# Neural-network predictions

At the ML-r2SCAN with HSE06 band edges level, As on O's site in MgCa7O8 (space group Cm) (remark: further charges may be stable) shows a transition level above valence band (0/-1) of 2.92 eV. At the ML-r2SCAN+rVV10 level, amorphous ZrLaON (38 at.% Zr, 4.2 at.% La, 8.7 at.% O and 49.1 at.% N) (remark: a learned potential made the glass) shows a density of 5.64 g/cm³. At the ML-r2SCAN on a learned potential's paths level, Mn interstitial migration in Mn<sub>6</sub>Si<sub>2</sub>GeTeO<sub>18</sub> (space group P-1, No. 2) (ion charge: 2, path: the easiest) shows a migration barrier of 1.32 eV. According to ML-r2SCAN+rVV10, Cs<sub>2</sub>Au<sub>3</sub>(013) (space group Immm, No. 71) has a work function of 2.20 eV. At the ML-r2SCAN+rVV10 level, C13H12Br2As4OPb (space group P-1) shows a hole mass of 4.2 m_e. According to ML-r2SCAN+rVV10 with HSE06 band edges, CoAl(110)/CaCO<sub>3</sub>(10−14) (calcite type) has an electron barrier of 3.53 eV. At the ML-r2SCAN level, BaCu2Au2S6 (space group P-1) shows a static dielectric constant of 12.6. At the ML-r2SCAN level, HoNiGe<sub>3</sub>(113) (space group Cmmm, No. 65) shows a surface energy of 1.16 J/m².